Estimated by a model fitted to DFT

compound, functional, remark, result
Zn (0001) on top of Y-terminated aluminium diboride-structured YB₂ (11−21), estimated r2SCAN+rVV10, "this method has passed no lab check, and failed one on pairs that react", work of interfacial separation per unit area 1.78 J m-2
AlB2-type YSi₂ (10-11)/Sr₂Sn (001) stack, estimated r2SCAN+rVV10, this method failed a lab check: work of separation, interface separation energy 1.06 J m-2